Estimates for ideal, clean interfaces

[estimated r2SCAN+rVV10] orthorhombic KO(110) grown on monoclinic GdNbO₄(110): W_sep = 1.43 J/m2
[estimated r2SCAN+rVV10] Cmcm YGe(001) on Cmcm HfSi2(010): W_sep = 2.24 J/m2
[estimated r2SCAN+rVV10] I41md NbAs(101) on P-6m2 WC(10-11): W_sep = 3.7 J/m2
[estimated r2SCAN+rVV10] orthorhombic PdSi(011) grown on rhombohedral Sr₃P₂O₈(01-12) (remark: this method failed a lab check: work of separation): W_sep = 1.08 J/m2
[estimated r2SCAN+rVV10] Pm-3m Ni3Ge(100) on Im-3m Cr(100): W_sep = 4.52 J/m2
[estimated r2SCAN+rVV10] tetragonal CoPt(001) grown on monoclinic BiVO₄(010) (remark: this method failed a lab check: work of separation): W_sep = 1.67 J/m2
[estimated r2SCAN+rVV10] cubic Mg₂Si(110) grown on tetragonal InGaSb₂(100) [zincblende (110)]: W_sep = 1.43 J/m2
[estimated r2SCAN+rVV10] cubic NdTe(100) grown on orthorhombic Pd₃S(001): W_sep = 2.4 J/m2
[estimated r2SCAN+rVV10] tetragonal Zr₉S₂(001) grown on cubic Co(100): W_sep = 4.04 J/m2
[estimated r2SCAN+rVV10] rhombohedral Pd₂₀Te₇(11-20) grown on hexagonal NbSi₂(10-10): W_sep = 3.21 J/m2
[estimated r2SCAN+rVV10] Fm-3m ErAs(100) on I-42d AgGaS2(101) (remark: this method failed a lab check: work of separation): W_sep = 0.93 J/m2
[estimated r2SCAN+rVV10] orthorhombic Ag₂O₃(010) grown on orthorhombic GeSe(001): W_sep = 2.89 J/m2
[estimated r2SCAN+rVV10] hexagonal WSe₂(0001) grown on tetragonal Ba₂ZrS₄(110): W_sep = 0.24 J/m2
[estimated r2SCAN+rVV10] cubic K(110) grown on orthorhombic Ba₂ZnBi₂(010) (remark: this method failed a lab check: work of separation): W_sep = 0.38 J/m2
[estimated r2SCAN+rVV10] orthorhombic BiGaO₃(010) grown on cubic AlP(110): W_sep = 0.65 J/m2
[estimated r2SCAN+rVV10] cubic Pt(111) grown on rhombohedral SrSn₂As₂(0001): W_sep = 2.17 J/m2
[estimated r2SCAN+rVV10] cubic ZrC(100) grown on orthorhombic Pd₃S(001): W_sep = 2.47 J/m2
[estimated r2SCAN+rVV10] orthorhombic P₂O₅(100) grown on cubic RbBr(100): W_sep = 0.16 J/m2
[estimated r2SCAN+rVV10] orthorhombic YGe₃(010) grown on trigonal SiTe₂(10-10): W_sep = 2.01 J/m2
[estimated r2SCAN+rVV10] cubic V₃Ge(110) grown on cubic Si(110) (remark: this method failed a lab check: work of separation): W_sep = 4.93 J/m2
[estimated r2SCAN+rVV10] I41/amd Sn(110) on P63/mmc GaSe(0001) (remark: this method failed a lab check: work of separation): W_sep = 0.28 J/m2
[estimated r2SCAN+rVV10] hexagonal Zr(0001) grown on cubic YH₂(111): W_sep = 2.16 J/m2
[estimated r2SCAN+rVV10] cubic V₃Sb(110) grown on monoclinic ZnWO₄(010) (remark: this method failed a lab check: work of separation): W_sep = 2.42 J/m2
[estimated r2SCAN+rVV10] P-6m2 LiPd(0001) on P63mc ZnS(10-10) (remark: this method failed a lab check: work of separation): W_sep = 1.31 J/m2
[estimated r2SCAN+rVV10] trigonal BaZnO₂(01-12) grown on tetragonal CdSiAs₂(101): W_sep = 0.71 J/m2
[estimated r2SCAN+rVV10] hexagonal Pm(0001) grown on trigonal Ta₂C(0001): W_sep = 3.3 J/m2
[estimated r2SCAN+rVV10] cubic ScAl₃(111) grown on trigonal Ti₂O(10-10): W_sep = 3.82 J/m2
[estimated r2SCAN+rVV10] trigonal Ti₂O(10-10) grown on orthorhombic Hf₃AlN(001): W_sep = 3.78 J/m2
[estimated r2SCAN+rVV10] CuZn(110) on a MgB-terminated MgB₂(10−14) (aluminium diboride structure) substrate (remark: this method has passed no lab check, and failed one on pairs that react): W_sep = 2.25 J/m2
[estimated r2SCAN+rVV10] hexagonal C(0001) grown on orthorhombic Ti₃B₄(001): W_sep = 1.81 J/m2
[estimated r2SCAN+rVV10] hexagonal MoTe₂(0001) grown on cubic Rb₂PtCl₆(111): W_sep = 0.3 J/m2
[estimated r2SCAN+rVV10] orthorhombic NiB(010) grown on cubic Gd₂O₃(110) (remark: this method failed a lab check: work of separation): W_sep = 1.1 J/m2